Estimates, from a fitted model

For each compound: ML-estimated thermal conductivity [W m⁻¹ K⁻¹]; ML-estimated Debye temperature Θ_D [K]; ML-estimated shear modulus [GPa]
Al0.29In0.71N (aluminum indium nitride) (P6_3mc, no. 186), 23.6 471 73
SrFBaBiS3, 0.78 231 24.6
AlCr4Te8 (aluminum chromium telluride), 1.39 200 21.5
InKSi2O6, 4.11 505 50.1
Al2Co intermetallic, 32.0 578 80
Rb2NbI7 (rubidium niobium iodide), 0.427 101 5.3
ZrSe0.03S1.97, 7.0 276 25.9
Ga2Sn4Te7 (gallium tin telluride) (R-3m, no. 166), 0.94 188 20.0